Learned estimates of DFT results for real and hypothetical materials.

ML-HSE06 on a learned potential's paths gives Ag vacancy hopping in monoclinic Na2AgPaS4 in P2/m (ion charge: 1, path: the easiest) a migration barrier of 0.70 eV. ML-r2SCAN+rVV10 predicts that trigonal KLi7Fe2Co2S8 in P3m1 has a shear modulus of 23.9 GPa. ML-r2SCAN+rVV10 with HSE06 band edges predicts that the Hf(0001)–lithium niobate-structured LiTaO3(10−10) interface has an electron barrier of 0.66 eV. ML-r2SCAN+rVV10 predicts that trigonal K2PdAs2 in P-3m1 (remark: without LO-TO splitting) has a highest zone-center phonon of 280 cm⁻¹. ML-r2SCAN+D3 predicts that amorphous Si22Ga6Te72 (remark: a learned potential made the glass) has an estimated gap without tail states of 1.21 eV. ML-r2SCAN+rVV10 with HSE06 band edges gives ZnSiN2(100)/Si(111), fit 3 a valence offset (film less substrate) of -2.23 eV. ML-DFT (r2SCAN) gives orthorhombic CaSc18As12S7 in Cmmm a shear modulus of 62 GPa. ML-DFT (PBEsol) predicts that orthorhombic Ti3CB2 in Immm has a phonon-limited resistivity at 300 K of 15.9 μΩ cm.